Neither calculated nor measured, every value below is a machine-learned model's estimate of what the named method would find. Some random noise has been added.

For diamond cubic silicon containing a single Hf interstitial attached to the vacancy-dopant cluster Be4V, we find the ML-DFT-HSE06 interstitial binding energy (relative to the existing neutral cluster and a distant neutral interstitial, positive if bound) to be 2.39 eV.
If ML-DFT-HSE06 is used for Fe on Ce's site next to interstitial N in ceria (CeO2) (Fm-3m), the resulting complex binding energy for neutral defects (positive means attraction) is 2.52 eV.
Question: For the Y3Si5/SiGe(110) interface with the Mg-on-Si substitution (remark: an idealized interface), what is the interface segregation energy (lowest-energy interface site minus semiconductor bulk site) in ML-DFT-r2SCAN? Answer: -1.6 eV.
With exchange and correlation described by ML-r2SCAN+rVV10, the work of separation for Al(001) on MoSi2(001) with H at an areal density of 4.3 nm^-2 trapped beneath the film (remark: this method has passed no lab check, and failed one on pairs that react) is 2.23 J/m².
For reference, the ML-DFT-r2SCAN interface segregation energy (lowest-energy interface site minus semiconductor bulk site) for the amorphous Ga2O3/Si(001) heterointerface hosting substitutional Sb on the Si site (remark: an idealized interface; a learned potential made the glass) is -0.4 eV.
The predicted relaxed work of separation (impurity left on the energetically preferred surface) for Ir(111) bonded to ZnAl2O4(001) with a sheet density of 5.4e14 Cl atoms per cm² in between (remark: this method failed a lab check: a work of adhesion's change between two substrates), using ML-r2SCAN+rVV10, is 0.22 J/m².
For a defect pair of substitutional Zr on the Si site and a Zr interstitial (Zr_Si–Zr_i) in zinc blende GeSi (an ordered alloy), the E_bind (energy cost of separating the pair) for neutral defects at the ML-DFT-HSE06 level of theory is 1.9 eV.
At the ML-DFT-HSE06 level, the trapping energy (energy released when the neutral cluster binds one more neutral interstitial) for a single Zr interstitial bound to a monovacancy with two B substituted in its first shell in diamond-cubic Ge (Fd-3m) is 4.51 eV.
Estimated best-site segregation energy for Se at a site normally held by Si at the buried interface of amorphous Hf0.9Si0.1O1.45N0.36-covered SiGe(001) (remark: an idealized interface; a learned potential made the glass) (ML-DFT-r2SCAN): -1.29 eV.
At the ML-DFT-HSE06 level, the binding energy Eb (neutral pair from neutral constituents, positive means attraction) for the Co-Mn pair (Co_Si–Mn_Si) in zinc-blende GeSi (#216, an ordered alloy) is about 0.7 eV.
For reference, the ML-r2SCAN+rVV10 work of separation after relaxation for a layer of NiAl(110) on a substrate of TaB(111) with O at an areal density of 9.0 nm^-2 sandwiched between them (remark: this method has passed no lab check, and failed one on pairs that react) is 1.7 J/m².
The ML-DFT-HSE06 functional places the complex binding energy (> 0 is attractive) for neutral pair from neutral constituents for the complex formed by a Cl interstitial and a Na interstitial (Cl_i–Na_i) in monoclinic Ga2O3 at about 2.9 eV.
With exchange and correlation described by ML-DFT-r2SCAN, the interface segregation energy (referenced to the dopant inside the semiconductor, negative if the best interface site attracts it) for one Zn atom in an interstitial position sitting between the MoSi2 film and the Ge(111) surface (remark: an idealized interface) is -2.1 eV.
The table lists the ML-DFT-r2SCAN segregation energy for one Be atom in place of a host Si atom at an interface site in the TiAl/Si(001) stack (remark: an idealized interface) as -1.96 eV.
The ML-DFT-r2SCAN result for the energy of segregation (dopant at the optimal interface site minus dopant in the semiconductor) of interstitial Ta at the interface of PdGe on Si(111) (remark: an idealized interface) is about -2.22 eV.
System: the Rh(001)/PtCoO2(01-12) interface after the addition of 10.4 atoms/nm² of B (remark: this method has passed no lab check, and failed one on pairs that react); functional: ML-r2SCAN+rVV10; film-substrate work of separation (including relaxation, with the impurity remaining on the surface where it is more stable): 2.8 J/m².
Our ML-DFT-HSE06 estimate of the E_bind for neutral pair from neutral constituents (> 0 is attractive) for Bi on Si's site next to interstitial Cr in zinc-blende SiGe (F-43m, an ordered alloy) is about -0.4 eV.
